a CoTa/amorphous SiO2 gate stack was studied in ML-DFT (r2SCAN) (remark: a learned potential made the glass), where its work per unit area to separate the interface without relaxation equals 1.8 J m-2.

Ba3Zr on amorphous Al2O3 was studied in ML-DFT (r2SCAN) (remark: a learned potential made the glass), where its work per unit area to separate the interface without relaxation equals 2.5 J m-2.